Machine-learning estimates, not calculations

ZrTe(101̄0) [P6̄m2]/BaSb₂O₆(101̄2) [P3̄1m] junction / ML-estimated r2SCAN+rVV10 (remark: this method failed a lab check: work of separation) / work of separation: 0.68 J m⁻²
Ru(0001)/CaCO₃(101̄4) interface / ML-estimated r2SCAN+rVV10 (remark: this method failed a lab check: a work of adhesion's change between two substrates) / work of separation: 0.85 J m⁻²